Predictions of a model fitted to DFT (not calculations).

Q: What does an ML model of a learned potential give for glassy antimony-tellurium-selenium (16 at.% Sb, 18 at.% Te and 66 at.% Se)?
A: The density (d) is 4.98 g/cm³.